Estimated by a model fitted to DFT

At the ML-predicted r2SCAN+rVV10 level, the interface between Ag(001) and LaScO3(100) (remark: this method failed a lab check: a work of adhesion's change between two substrates) shows a work of separation of 0.93 J m-2.
According to ML-predicted r2SCAN+rVV10, Pnma Ru2Si(100) on R-3 SbI3(01-12) (remark: this method failed a lab check: work of separation) has a work of separation of 2.53 J m-2.